# Learned estimates of DFT results for real and hypothetical materials

compound  space group  case  method  remark  result
glassy HfSiAlOx (Hf:Si:Al = 50:37:13)  -  -  ML-DFT (r2SCAN)  a learned potential made the glass  zero-frequency dielectric constant 10.4
a-SiO₂/gallium oxide/a-HfO₂ heterostructure with an interlayer cation sheet density of 10.9×10¹⁴ cm⁻²  -  -  ML-DFT (r2SCAN)  a learned potential made the glass; this method failed a lab check; the HfO2 is largely crystalline  threshold voltage shift ΔVth 0.134 V
Al₃Sc(111) on a Ta₂O₅(100) substrate  -  -  ML-r2SCAN+rVV10  this method failed a lab check  interfacial cleavage energy 1.19 J m⁻²
amorphous SiO2/HfO2 with an oxide layer of 75% Ba and 25% Tl  -  -  ML-DFT (r2SCAN)  a learned potential made the glass; this method failed a lab check; the HfO2 is largely crystalline  threshold voltage shift ΔVth -1.325 V
amorphous Si68Ni27Al5 oxynitride with 25% N  -  -  ML-r2SCAN with HSE06's shift  a learned potential made the glass; this method failed a lab check  predicted Eg (Tauc) 4.42 eV
Pb₃SnBa₄Se₈  P2₁/c, monoclinic  -  ML-r2SCAN+rVV10  -  ΔEf -1.51 eV per atom
SnCa₂O₄  I4̄2d, tetragonal  -  ML-r2SCAN+U  -  electron band mass 0.45 mₑ
Y₄As₄Pd₃Pt  P6̄m2, hexagonal  -  ML-DFT (r2SCAN)  -  electrical resistivity at 300 K 53 uOhm cm
AgBO₂  Cc, monoclinic  beryllium substituting for boron (Be_B)  ML-r2SCAN with HSE06 band edges  further charges may be stable  transition level ε(0/−1) measured from the VBM 0.73 eV
ReSr₂LiN₄  P2₁/m, monoclinic  (101̄) face  ML-DFT (r2SCAN)  -  ionisation energy 3.10 eV
Fd-3m LaRu2(111) on P-6m2 WC(10-10)  -  -  ML-r2SCAN+rVV10  this method failed a lab check  work of separation (WoS) 3.44 J m⁻²
HoTl(111) [Pm3̄m] contact on GeSe(100) [Pnma]  -  -  ML-r2SCAN+rVV10 with HSE06 band edges  this method failed a lab check; 4f levels left out  electron injection barrier 0.37 eV
Al₀.₇₅Ga₀.₂₅As₀.₈₇₅Sb₀.₁₂₅/InₓGa₁₋ₓSb (x = 0.375) heterostructure, pseudomorphic on GaSb(001)  -  -  ML-HSE06 with spin–orbit coupling  this method failed a lab check  Ev(Al₀.₇₅Ga₀.₂₅As₀.₈₇₅Sb₀.₁₂₅) - Ev(In₀.₃₇₅Ga₀.₆₂₅Sb) -0.70 eV
film of Ca₃PN(110) [Pm3̄m] on BN(110) [F4̄3m]  -  -  ML-r2SCAN+rVV10  this method failed a lab check  work of separation (WoS) 0.63 J m⁻²
Ca₅Sr₁₂Ba  Amm2, orthorhombic  (001) face  ML-DFT (r2SCAN)  -  work function Φ 2.59 eV
film of HfB₁₂(100) [Fm3̄m] on InGaP₂(112) [P4̄m2] [zincblende (110)]  -  -  ML-r2SCAN+rVV10  this method failed a lab check  work of separation (WoS) 1.73 J m⁻²
HgSc2S4  Fd-3m  S vacancy  ML-hybrid DFT (HSE06)  further charges may be stable  transition level ε(+1/0) measured from the VBM 1.06 eV
Cd₂NaRb₃F₉  P3̄m1, trigonal  -  ML-DFT (r2SCAN)  -  ΔEf -2.62 eV per atom
scheelite-type OsKO₄  -  -  ML-hybrid DFT (HSE06)  -  predicted band gap 1.72 eV
AuAgHf  I4mm, tetragonal  -  ML-DFT (r2SCAN)  -  predicted band gap 0.00 eV
glassy HfTiScOx (Hf:Ti:Sc = 54:39:7)  -  -  ML-r2SCAN+rVV10  a learned potential made the glass  density 7.09 g/cm³
PdFe₂Cs₄F₁₂  I4₁/amd, tetragonal  -  ML-r2SCAN+U and HSE06  -  high-frequency dielectric constant 2.39
LaF₃  P222₁, orthorhombic  -  ML-DFT (r2SCAN)  -  optical dielectric constant calculated with r2SCAN 2.73
V4Sb3  C2/m  Sb and V on each other's sites, charge: 0  ML-DFT (r2SCAN)  -  energy required to interchange two atoms on nearby lattice sites 3.83 eV